Estimates, from a fitted model

# ML-estimated lattice constant c [nm]; ML-estimated thermal conductivity k [W/(m K)]
LaVTeO6 (P-31c) 0.896, 2.00
Tb0.004Yb0.1Gd0.68Er0.016Sc0.2VO4 (I41/amd) 0.632, 5.7
SmCd2Zn2 (P-3m1) 0.574, 24.7
BaGdFeCdO5 (P4mm) 0.982, 2.52
CePdHg0.95Mg0.05 (P-62m) 0.3928, 10.6
CuW11Si2O38 (P-31c) 0.825, 3.10
Sr2ZnRuS6 (P-3m1) 0.936, 1.09
FeH3Si3O6 (R-3c) 1.224, 3.83
La3V2P6 (I4/mmm) 1.443, 3.70
HoGe2Cd2 (I4/mmm) 0.834, 16.5
CsSb4S6I (P6/mmm) 1.265, 0.73
Rh0.64Sn0.152In0.008Bi2.16Hf4 (R-3m) 0.817, 4.28
Tl2Sr2CuO6 (I4/mmm) 1.913, 1.95
CoFe(BiO3)2 (R3c) 1.040, 2.66
CsCaGaF6 (P-31c) 0.846, 1.71
Nd3FeGeS7 (P6_3) 0.586, 1.14